Estimates, from a fitted model

Columns: ML-estimated melting temperature T_m [kelvin]; ML-estimated shear modulus [GPa]; ML-estimated bulk modulus [GPa]; ML-estimated highest phonon frequency [cm⁻¹]
Eu-Pt compound EuPt5: 2203 81 179 219
Ag10C18S2: 1033 21.0 48.8 1980
rubidium thallium selenide RbTlSe2: 852 11.4 19.5 200
Cu2C: 1269 59 145 736
LiEu6P3Cl4: 1413 24.5 38.3 292
rubidium terbium chloride Rb3TbCl6: 1073 7.7 16.1 264
La-Ir compound La2Ir (Pnma): 1343 17.5 54 148
tin zirconium titanium selenide SnZr0.24Ti0.76Se3: 1120 18.9 32.2 289
Er-Ru-Zn compound Er26Ru8Zn9 (P4/mbm): 1209 32.4 75 212
CoS0.801Se0.089: 1449 60 111 377
GdSCl: 1480 26.8 61 315
LiCClO (I4/mcm): 497 9.0 15.5 1652
gold germanide AuGe: 680 26.7 95 202
Rb3YI6: 909 5.2 10.4 160
Ga-Cu compound GaCu: 760 49.2 106 250
In2MoO6: 1668 66 164 849
europium cadmium tin selenide EuCdSnSe4: 1160 16.3 35.2 228
BRh: 2014 111 264 532
Eu2CdGeSe5: 1290 20.5 42.7 248
barium strontium fluoride Ba0.59Sr0.41F2: 1564 28.0 59 313
P0.2Ge4.8Si11: 1356 58 87 504
GeSe3Sn: 878 14.3 21.0 303
platinum oxide Pt2O: 1483 44.7 223 493
cerium neodymium samarium oxide CeNd6SmO12: 2334 56 130 592